Learned estimates of DFT results.

ScInTe3 (No. 36), native scandium interstitial (Sc_i), growth conditions most conducive to defect formation by ML-r2SCAN with HSE06 band edges (remark: further charges may be stable) → formation energy with Fermi level in mid gap 1.73 eV
amorphous SiO2/HfO2 with a mixed-oxide dipole layer (75% Po, 25% Hg) by ML-DFT-r2SCAN (remark: a learned potential made the glass; this method failed a lab check; the HfO2 is largely crystalline) → threshold shift -0.822 V
Lu4In4GaAl7O24 (No. 88) by ML-DFT-HSE06 → predicted band gap 4.80 eV
Co2BeB2(210) surface (No. 127) by ML-DFT-r2SCAN → work function 5.06 eV
h-BN monolayer supported on Cu3Au(111) by ML-r2SCAN+rVV10 with HSE06 band edges (remark: this method failed a lab check) → electron barrier 3.27 eV
In2WO6 (No. 136) by ML-QSGW → predicted band gap 4.46 eV
Pt2Ge5 (No. 166) by ML-DFT-r2SCAN → plasma frequency 5.23 eV
Co(C4H6N8)(N3)2 (P-1) by ML-r2SCAN+rVV10 → formation energy 0.18 eV per atom
LiSc2Te3(0001) surface (No. 164) by ML-DFT-r2SCAN → surface energy 0.34 J/m²
AgCoTaO4 (P21/c) by ML-r2SCAN+U → hole mass 5.3 m_e
Al (aluminum), dilute-limit Si incorporation by ML-DFT-r2SCAN → heat of solution from its element 0.66 eV
BeSnAs2(100) surface (No. 33) by ML-DFT-r2SCAN → surface energy 0.76 J/m²
Hf2Ni12P7 (P-6) by ML-DFT-r2SCAN → bulk modulus 209 GPa
BaP2 (No. 11) by ML-DFT-r2SCAN → static dielectric constant 18.6
LiCrRuAu2C11 (Cmcm) by ML-DFT-r2SCAN → formation energy 0.18 eV per atom
phosphorene monolayer supported on nickel(100) by ML-r2SCAN+rVV10 → unrelaxed work of separation 4.22 J/m²